Estimated by a model fitted to DFT

Compound; Symmetry; System; Functional; Remark; Result
sapphire (alumina); -; pair made of a F-for-O substitution and an Al-on-O antisite defect; ML-predicted DFT-HSE06; -; pairing energy (positive = bound) for Al_O (q = +3) + F_O (q = +1) → (Al_O-F_O) (q = +4) -0.77 eV
monoclinic hafnium oxide; P21/c, No. 14; pair made of a P-for-O substitution and an O-on-Hf antisite defect; surrogate DFT-HSE06; -; pairing energy (positive = bound) for O_Hf (q = 0) + P_O (q = +1) → (O_Hf-P_O) (q = +1) 4.33 eV
cubic yttrium oxide; -; pair made of the Li interstitial and a Zr-for-Y substitution; ML-predicted DFT-HSE06; -; pairing energy (positive = bound) for Fermi level in the middle of the gap -0.1 eV
h-BN; P63/mmc; O on N's site next to Zr on B's site; ML-predicted DFT-HSE06; shallow levels aren't counted; trap level Et − Ev (−/2−) 5.31 eV
rutile titanium dioxide; -; pair made of the vanadium interstitial and the Fe interstitial; ML-estimated DFT-HSE06; -; pairing energy (positive = bound) for Fe_i (q = +1) + vanadium_i (q = +1) → (Fe_i-vanadium_i) (q = +2) 0.37 eV
monoclinic ZrO2; P21/c; K on Zr's site next to Sr on Zr's site; ML-estimated DFT-HSE06; shallow levels aren't counted; trap level Et − Ev (3−/5−) 2.46 eV
wurtzite GaN; P63mc; vacancy of N next to interstitial Cl; ML-predicted DFT-HSE06; -; pairing energy (positive = bound) for Fermi level at the conduction band minimum 2.12 eV
GaAs (gallium arsenide); -; pair made of the vanadium interstitial and a S-for-As substitution; ML-estimated DFT-HSE06; -; pairing energy (positive = bound) for S_As (q = +1) + vanadium_i (q = 0) → (S_As-vanadium_i) (q = +1) 0.22 eV